Predictions of a model fitted to DFT for real and hypothetical materials (not first-principles results).

Compound & Symmetry & Functional & Remark & Result \\
\hline
41ZrO$_2$–31HfO$_2$–28SiO$_2$ glass (mol%) & - & ML-r2SCAN & a learned potential made the glass & static dielectric constant 14.9 \\
As$_{32}$Ga$_{14}$Si$_{15}$Te$_{31}$S$_8$ glass & - & ML-HSE06 & a learned potential made the glass & estimated gap without tail states 1.71 eV \\
(11$\bar{2}$2)-oriented hexagonal C$_2$Ti surface & #191 & ML-r2SCAN & - & surface energy 1.56 J/m2 \\
Sc2PdAg & P4/mmm & ML-r2SCAN & - & plasma frequency 5.76 eV \\